compound & space group & functional & ΔHf [eV/atom] \\
\hline
monoclinic YHfO3F & Pc, monoclinic & ML-r2SCAN meta-GGA & -3.9 \\
NiNb8PTe8 & P422 & ML-r2SCAN+rVV10 & -0.6 \\
tetragonal In5AsPd4 & I-4, tetragonal & ML-r2SCAN+rVV10 & -0.4 \\
NiZn3Ti4O12 & P4/mmm & ML-r2SCAN meta-GGA & -2.6 \\
trigonal Cs6Se2S & P-31m, trigonal & ML-r2SCAN+rVV10 & -1.3 \\
orthorhombic CaZn2F6 & Pnma, orthorhombic & ML-r2SCAN meta-GGA & -3.1 \\
monoclinic SrGa2SiO6 & C2/c, monoclinic & ML-r2SCAN meta-GGA & -2.6 \\
cubic Dy4Ni9Rh3C4 & Pm-3m, cubic & ML-r2SCAN meta-GGA & -0.4 \\
orthorhombic AlHfN & P2_12_12_1, orthorhombic & ML-r2SCAN meta-GGA & -1.3 \\
tetragonal Rb2Cd2Sb2I & I4/mmm, tetragonal & ML-DFT (PBEsol) & -0.5 \\
orthorhombic SrCo2Ni3 & Pmma, orthorhombic & ML-r2SCAN meta-GGA & 0.1 \\
rhombohedral Cr8WMo7F48 & R-3, rhombohedral & ML-r2SCAN+U & -2.9 \\
monoclinic YPd4Cu6Au2 & Cm, monoclinic & ML-r2SCAN meta-GGA & -0.3 \\
Ag12Mg5Zn4S15 & Imm2 & ML-r2SCAN meta-GGA & -0.7 \\
tetragonal Y3Cr2Ga6Ni6S4 & P4/mmm, tetragonal & ML-r2SCAN meta-GGA & -0.8 \\
monoclinic Sn18Ge2OsC5N10 & P2/m, monoclinic & ML-r2SCAN meta-GGA & 0.1 \\